At the ML-r2SCAN level, monoclinic Lu2SrF8 (space group C2/m) shows a formation enthalpy of -3.92 eV/atom.

At the ML-r2SCAN with HSE06 band edges level, a substitutional Li impurity at the Sr site in monoclinic TaMgLaSrO6 (space group Pc) (in the growth regime where the defect forms most readily) (remark: further charges may be stable) shows a midgap formation energy of 0.32 eV.

According to ML-r2SCAN, hexagonal vanadium(II) sulfide (VS) (space group P-6m2) has a plasma frequency of 4.51 eV.

At the ML-r2SCAN with HSE06 band edges level, a substitutional Cl impurity at the O site in orthorhombic VSrO3F (space group Pnma) (in the growth regime where the defect forms most readily) (remark: further charges may be stable) shows a midgap formation energy of 0.76 eV.